a film of CuAu (101) on HfO2 (111) (baddeleyite structure) was studied in ML-r2SCAN+rVV10 with HSE06 band edges, where its ΦBn equals 2.04 eV.
C9H14N3O10S3Tb (P-1) was studied in ML-r2SCAN+rVV10, where its enthalpy of formation equals -0.79 eV/atom.